These calculated values have been blurred a little, so none is exact.

In the case of N on O's site in HfO2 (Pca21) (remark: the host may rearrange around N_O(+5); N_O(+5) may not be converged), the metastable (5+/4+) thermodynamic transition level above the valence band edge from approximate HSE06 hybrid DFT is about 1.45 eV.
The approximate r2SCAN meta-GGA metastable (+/0) thermodynamic transition level above the valence band edge for a nearest-neighbor $\mathrm{Sc_{Mg}}$–$\mathrm{Ga_{Mg}}$ pair in MgO (magnesium oxide) is 4.1 eV.
Entry for a nearest-neighbor $\mathrm{V_{N}}$–$\mathrm{P_{Si}}$ pair in beta-silicon nitride (remark: P_Si–v_N can rearrange into a lower defect): approximate r2SCAN meta-GGA metastable (2−/3−) thermodynamic transition level above the valence band edge = about 3.25 eV.
What does approximate r2SCAN meta-GGA give for the metastable (3+/2+) thermodynamic transition level above the valence band edge of a nearest-neighbor $\mathrm{V_{O}}$–$\mathrm{N_{O}}$ pair in MgO (magnesium oxide)? about -0.7 eV.
The predicted metastable (3+/2+) thermodynamic transition level above the valence band edge for a nearest-neighbor $\mathrm{Mg_{Ga}}$–$\mathrm{C_{N}}$ pair in GaN (gallium nitride), using approximate HSE06 hybrid DFT, is about 0.42 eV.
Approximate HSE06 hybrid DFT | a nearest-neighbor $\mathrm{Ti_{Hf}}$–$\mathrm{Al_{Hf}}$ pair in o-hafnium oxide (Pca2$_{1}$) (remark: Al_Hf–Ti_Hf(-8) may not be converged; some electrons of Al_Hf–Ti_Hf(-8) may be the host's own) | metastable (7−/8−) thermodynamic transition level above the valence band edge | about 4.99 eV
Checked the approximate HSE06 hybrid DFT metastable (6−/7−) thermodynamic transition level above the valence band edge for Sc on Hf's site next to Ta on Hf's site in HfO2 (Pca21) (remark: some electrons of Sc_Hf–Ta_Hf(-6) may be the host's own; Sc_Hf–Ta_Hf(-6) may not be converged) and got about 5.96 eV.
The table lists the approximate HSE06 hybrid DFT metastable (2−/3−) thermodynamic transition level above the valence band edge for a nearest-neighbor $\mathrm{Sc_{Hf}}$–$\mathrm{Ca_{Hf}}$ pair in monoclinic hafnium oxide (P2$_{1}$/c) as about 1.04 eV.
In the approximate PBE0 description of a nearest-neighbor $\mathrm{S_{O}}$–$\mathrm{Li_{Ga}}$ pair in monoclinic gallium oxide, the metastable (−/2−) thermodynamic transition level above the valence band edge is 3.1 eV.
The entry for a nearest-neighbor $\mathrm{Cu_{i}}$–$\mathrm{C_{O}}$ pair in m-hafnium oxide (remark: a level of C_O–Cu_i may be missing) records the approximate r2SCAN meta-GGA metastable (2+/+) thermodynamic transition level above the valence band edge as 1.6 eV.
In the approximate r2SCAN meta-GGA description of a nearest-neighbor $\mathrm{N_{i}}$–$\mathrm{Sn_{Hf}}$ pair in m-hafnium oxide (remark: Sn_Hf–N_i(+5) may not be converged), the metastable (5+/4+) thermodynamic transition level above the valence band edge is -0.5 eV.
Q: What is the approximate HSE06 hybrid DFT metastable (3+/2+) thermodynamic transition level above the valence band edge for a nearest-neighbor $\mathrm{Be_{Ga}}$–$\mathrm{As_{N}}$ pair in GaN (gallium nitride) (remark: As_N–Be_Ga can rearrange into a lower defect)? A: about 0.4 eV.
As for a nearest-neighbor $\mathrm{H_{i}}$–$\mathrm{V_{In}}$ pair in bixbyite indium oxide (Ia$\bar{3}$), the metastable (0/−) thermodynamic transition level above the valence band edge with approximate r2SCAN meta-GGA comes out at about 0.70 eV.
The approximate r2SCAN meta-GGA prediction for the metastable (+/0) thermodynamic transition level above the valence band edge of O on P's site next to O on P's site in zinc-blende InP (F-43m) is about -0.18 eV.
We consider a nearest-neighbor $\mathrm{Na_{Cd}}$–$\mathrm{Na_{Cd}}$ pair in CdTe (cadmium telluride), for which the approximate HSE06 hybrid DFT metastable (−/2−) thermodynamic transition level above the valence band edge is 0.58 eV.
For the metastable (−/2−) thermodynamic transition level above the valence band edge of B on Si's site next to P on Si's site in HfSiO4 (I41/amd), approximate HSE06 hybrid DFT yields about 4.7 eV.
Applied to a nearest-neighbor $\mathrm{F_{i}}$–$\mathrm{C_{O}}$ pair in baddeleyite-type hafnium oxide (remark: C_O–F_i(+3) can rearrange into a lower defect; C_O–F_i can rearrange into a lower defect), approximate r2SCAN meta-GGA gives the metastable (3+/2+) thermodynamic transition level above the valence band edge as 1.89 eV.
